{"formula": "Pb₄O₂SeCl₂", "sg": "C2/m", "xc": "ML-r2SCAN+rVV10 shifted to the HSE06 gap", "n∞": 2.57}
{"formula": "Fr₄H₂BrI", "sg": "P2/m", "xc": "ML-r2SCAN+rVV10 shifted to the HSE06 gap", "n∞": 1.73}
{"formula": "Si₂₈H₁₀F₁₀", "sg": "P-1", "xc": "ML-r2SCAN+rVV10 shifted to the HSE06 gap", "n∞": 2.54}
{"formula": "Si30H22N2S6", "sg": "P-1", "xc": "ML-r2SCAN+rVV10 shifted to the HSE06 gap", "n∞": 2.53}
{"formula": "CaMnSbBr", "sg": "Pna21", "xc": "ML-r2SCAN+rVV10 shifted to the HSE06 gap", "n∞": 2.71}
{"formula": "Co6NiTe4I6O9F6", "sg": "Pnma", "xc": "ML-r2SCAN+U shifted to the HSE06 gap", "n∞": 2.08}
{"formula": "ErTaMnCN2O12", "sg": "P42nm", "xc": "ML-r2SCAN+U shifted to the HSE06 gap", "n∞": 1.88}
{"formula": "TiLa₂BaN₄", "sg": "Cmcm", "xc": "ML-r2SCAN shifted to the HSE06 gap", "n∞": 2.60}
{"formula": "MnSnF₆", "sg": "P-1", "xc": "ML-r2SCAN shifted to the HSE06 gap", "n∞": 1.489}
{"formula": "Y₅Lu₃Te₂IrO₁₉", "sg": "C2/m", "xc": "ML-r2SCAN+U shifted to the HSE06 gap", "n∞": 2.10}
{"formula": "Na3KSe2", "sg": "P-4m2", "xc": "ML-r2SCAN+rVV10 shifted to the HSE06 gap", "n∞": 1.89}
{"formula": "C₅H₉NOV", "sg": "P3₁", "xc": "ML-r2SCAN+rVV10 shifted to the HSE06 gap", "n∞": 1.74}
{"formula": "CdRb₂Br₃F", "sg": "Immm", "xc": "ML-r2SCAN+rVV10 shifted to the HSE06 gap", "n∞": 1.72}
{"formula": "CoAgCaF₆", "sg": "Pc", "xc": "ML-r2SCAN+U+rVV10 shifted to the HSE06 gap", "n∞": 1.68}
{"formula": "Sr2CrNbO6", "sg": "P21/c", "xc": "ML-r2SCAN+U shifted to the HSE06 gap", "n∞": 2.14}
{"formula": "TaBa₂N₃", "sg": "C2/c", "xc": "ML-r2SCAN shifted to the HSE06 gap", "n∞": 2.37}
{"formula": "Co₄DyB₄ClO₁₃", "sg": "P3₁21", "xc": "ML-r2SCAN+U shifted to the HSE06 gap", "n∞": 2.00}
{"formula": "N₂₀H₂₀Te₂", "sg": "P-1", "xc": "ML-r2SCAN+rVV10 shifted to the HSE06 gap", "n∞": 1.85}
{"formula": "SnICl", "sg": "I4/mmm", "xc": "ML-r2SCAN+rVV10 shifted to the HSE06 gap", "n∞": 2.56}
{"formula": "ZrCrLiS₄", "sg": "Imma", "xc": "ML-r2SCAN+rVV10 shifted to the HSE06 gap", "n∞": 2.70}
{"formula": "Mo₂WTe₆", "sg": "P-6m2", "xc": "ML-r2SCAN shifted to the HSE06 gap with spin–orbit coupling", "n∞": 3.83}
{"formula": "WTb₂O₆", "sg": "Pbcm", "xc": "ML-r2SCAN+U shifted to the HSE06 gap", "n∞": 2.10}
{"formula": "USc₂NaBr₆", "sg": "P-4m2", "xc": "ML-r2SCAN+U shifted to the HSE06 gap", "n∞": 2.32}
{"formula": "RaClF", "sg": "P4/nmm", "xc": "ML-r2SCAN+rVV10 shifted to the HSE06 gap", "n∞": 1.70}
{"formula": "Y₂Nd₂Se₃O₃", "sg": "R3", "xc": "ML-r2SCAN+rVV10 shifted to the HSE06 gap", "n∞": 2.39}
{"formula": "PbCH₅OBr₃", "sg": "Pm", "xc": "ML-r2SCAN shifted to the HSE06 gap with spin–orbit coupling", "n∞": 2.06}
{"formula": "Si18H12FRhO3", "sg": "P-1", "xc": "ML-r2SCAN+rVV10 shifted to the HSE06 gap", "n∞": 2.44}
{"formula": "CrSbSe", "sg": "P2₁3", "xc": "ML-r2SCAN shifted to the HSE06 gap", "n∞": 3.96}
{"formula": "CdRbAsCl₆", "sg": "P312", "xc": "ML-r2SCAN+rVV10 shifted to the HSE06 gap", "n∞": 1.88}
{"formula": "Mn₂TeO₆", "sg": "Pbcm", "xc": "ML-r2SCAN+U shifted to the HSE06 gap", "n∞": 2.40}
{"formula": "KFrO₂", "sg": "C2/c", "xc": "ML-r2SCAN+rVV10 shifted to the HSE06 gap", "n∞": 1.74}
{"formula": "Zn₂NBr", "sg": "Pna2₁", "xc": "ML-r2SCAN shifted to the HSE06 gap", "n∞": 2.12}